formula; space group; functional; result
BaSe2F10; C2/c, No. 15; ML-HSE06; electronic permittivity 2.37
ZnBeTe2; P-4m2, No. 115; ML-r²SCAN and r²SCAN+rVV10; electronic permittivity 7.36
Li3LaP2; Cm, No. 8; ML-r2SCAN; electronic permittivity 9.3
K5V3F14; Cccm, No. 66; ML-r²SCAN+U and HSE06; electronic permittivity 2.10
Li6AsS5Cl; Pna2_1, No. 33; ML-r2SCAN; electronic permittivity 3.74
NaGdCl4; I41/a; ML-r²SCAN and HSE06; electronic permittivity 3.05
Na2RhO2F; P-3m1; ML-HSE06; electronic permittivity 3.78
Ag2MgSiSeTe3; P-1, No. 2; ML-r2SCAN; electronic permittivity 7.44
CsTaP2S7; C2, No. 5; ML-r²SCAN and HSE06; electronic permittivity 4.63
Fr2As4H4Os2Pd; P4_2/mnm, No. 136; ML-HSE06; electronic permittivity 7.47
MgFeO(PO4); Cc, No. 9; ML-r²SCAN+U and HSE06; electronic permittivity 3.43
Tb3Dy2H10O10F5; P2_1/m, No. 11; ML-r2SCAN; electronic permittivity 2.85
perovskite neodymium chromite; -; ML-r²SCAN+U and HSE06; electronic permittivity 4.79
RbSmMnSe3; Cmcm, No. 63; ML-r²SCAN+rVV10 and HSE06; electronic permittivity 4.94
MgMn3F8; Pm-3m, No. 221; ML-HSE06; electronic permittivity 2.24
AuSbF2; Cmcm, No. 63; ML-r²SCAN0; electronic permittivity 6.35
K2Rb2ZrAs4RuO12; C2/m, No. 12; ML-HSE06; electronic permittivity 3.27
Be6Zn4Ge5C5N20; P-1, No. 2; ML-r2SCAN; electronic permittivity by r2SCAN 4.32
CaAgSF; I-42d, No. 122; ML-r2SCAN; electronic permittivity 4.73
Mn2Nb3O8; C2/m; ML-HSE06, on the structure from r²SCAN+U; electronic permittivity 5.70
AgBPbF9; I4/mmm, No. 139; ML-HSE06; electronic permittivity 2.47
GaBiMoO6; P1; ML-HSE06; electronic permittivity 4.71
Ti4Hf11TeO32; Fmmm, No. 69; ML-r2SCAN; electronic permittivity by r2SCAN 5.26
Ac2Zr2VNbO12; P2, No. 3; ML-PBE0; electronic permittivity 4.08
LiTcMo2O8; P-1, No. 2; ML-r²SCAN+U and HSE06; electronic permittivity 5.43
La8O8Po3Se; I-4m2, No. 119; ML-r2SCAN; electronic permittivity 6.67
Rb2RaMo2O8; R-3m, No. 166; ML-HSE06; electronic permittivity 2.85
CaAgTaS4; Cmcm, No. 63; ML-r²SCAN+rVV10 and HSE06; electronic permittivity 5.12
SrGaAsTe; Cmc2_1, No. 36; ML-r2SCAN; electronic permittivity by r2SCAN 9.0
DyY2LuO6; P1; ML-r2SCAN; electronic permittivity 3.87
TiAgWO6; P4_2nm, No. 102; ML-HSE06; electronic permittivity 7.89
Ca2Zr3O8; C2/m; ML-r²SCAN+U and HSE06; electronic permittivity 3.55